Output of a DFT surrogate (not first-principles results).

When glassy Fe70Co16B14 is calculated with ML-r2SCAN meta-GGA (remark: a learned potential made the glass), the density is 7.62 g/cm3. We ran ML-r2SCAN+U+rVV10 on FeHPS3·H2S (No. 9) and found that its shear modulus is 11.7 GPa.